Rough figures, taken from calculations and perturbed at random

At the approximate HSE06 level, C on O's site next to Hf on Ga's site in beta-Ga2O3 [C2/m] (remark: C_O–Hf_Ga(+5) may not be converged; the host may rearrange around C_O–Hf_Ga(+5)) shows an E$_b$ (positive means attraction) for $\mathrm{C_{O}}^{••••}$ + $\mathrm{Hf_{Ga}}^{•}$ -> ($\mathrm{C_{O}}$-$\mathrm{Hf_{Ga}}$)$^{•••••}$ of -1.99 eV.
According to approximate HSE06, Ge on Zr's site next to N on O's site in monoclinic ZrO2 [P21/c] (remark: the host may rearrange around Ge_Zr–N_O(+7); Ge_Zr–N_O(+7) may not be converged) has an E$_b$ (positive means attraction) for $\mathrm{Ge_{Zr}}^{•}$ + $\mathrm{N_{O}}^{•••••}$ + h⁺ -> ($\mathrm{Ge_{Zr}}$-$\mathrm{N_{O}}$)$^{•••••••}$ of 1.42 eV.
At the approximate HSE06 level, a S–Pt defect pair ($\mathrm{S_{Si}}$–$\mathrm{Pt_{Si}}$) in silicon (Si) shows an E$_b$ (positive means attraction) for $\mathrm{Pt_{Si}}$′ + $\mathrm{S_{Si}}^{•}$ -> ($\mathrm{Pt_{Si}}$-$\mathrm{S_{Si}}$)$^{×}$ of 1.83 eV.
According to approximate HSE06, a Mg–C defect pair ($\mathrm{Mg_{Si}}$–$\mathrm{C_{Si}}$) in β-silicon nitride has an E$_b$ (positive means attraction) for neutral defects of 2.42 eV.
According to approximate HSE06, a Sb–In defect pair ($\mathrm{Sb_{Ge}}$–$\mathrm{In_{Ge}}$) in germanium (Ge) has an E$_b$ (positive means attraction) for neutral defects of 1.18 eV.
According to approximate HSE06, a La–Al defect pair ($\mathrm{La_{Zr}}$–$\mathrm{Al_{Hf}}$) in ordered Hf$_{0.5}$Zr$_{0.5}$O$_2$ [Pc, monoclinic] (atomically ordered alloy) (remark: Al_Hf–La_Zr(0) can rearrange into a lower defect; the host may rearrange around Al_Hf–La_Zr(0); Al_Hf–La_Zr can rearrange into a lower defect) has an E$_b$ (positive means attraction) for $\mathrm{Al_{Hf}}^{×}$ + $\mathrm{La_{Zr}}^{×}$ -> ($\mathrm{Al_{Hf}}$-$\mathrm{La_{Zr}}$)$^{×}$ of 1.5 eV.
According to approximate HSE06, a vacancy–Cl defect pair ($\mathrm{V_{Si}}$–$\mathrm{Cl_{C}}$) in 4H-silicon carbide (remark: v_Si can rearrange into a lower defect) has an E$_b$ (positive means attraction) for $\mathrm{Cl_{C}}^{•••}$ + $\mathrm{V_{Si}}$′ -> ($\mathrm{Cl_{C}}$-$\mathrm{V_{Si}}$)$^{••}$ of 4.55 eV.
According to approximate HSE06, an O–C defect pair ($\mathrm{O_{i}}$–$\mathrm{C_{Si}}$) in α-quartz silica (remark: C_Si–O_i(-2) is lower with its parts further apart) has an E$_b$ (positive means attraction) for $\mathrm{C_{Si}}^{×}$ + $\mathrm{O_{i}}$′′ -> ($\mathrm{C_{Si}}$-$\mathrm{O_{i}}$)′′ of 0.6 eV.
According to approximate HSE06, a La–Ga defect pair ($\mathrm{La_{Al}}$–$\mathrm{Ga_{Al}}$) in corundum (alumina) has an E$_b$ (positive means attraction) for neutral defects of 0 eV.
According to approximate HSE06, a vacancy–P defect pair ($\mathrm{V_{N}}$–$\mathrm{P_{N}}$) in gallium nitride (GaN) has an E$_b$ (positive means attraction) for $\mathrm{P_{N}}^{×}$ + $\mathrm{V_{N}}^{×}$ -> ($\mathrm{P_{N}}$-$\mathrm{V_{N}}$)$^{×}$ of 0.48 eV.
According to approximate HSE06, a Cu–C defect pair ($\mathrm{Cu_{i}}$–$\mathrm{C_{O}}$) in m-hafnium oxide (remark: a level of C_O–Cu_i may be missing) has an E$_b$ (positive means attraction) for neutral defects of 3.82 eV.
At the approximate HSE06 level, a Sb–Sb defect pair ($\mathrm{Sb_{Sn}}$–$\mathrm{Sb_{Sn}}$) in rutile tin dioxide [P4$_2$/mnm, tetragonal] shows an E$_b$ (positive means attraction) for $\mathrm{Sb_{Sn}}^{•}$ + $\mathrm{Sb_{Sn}}^{•}$ -> ($\mathrm{Sb_{Sn}}$-$\mathrm{Sb_{Sn}}$)$^{••}$ of -0.55 eV.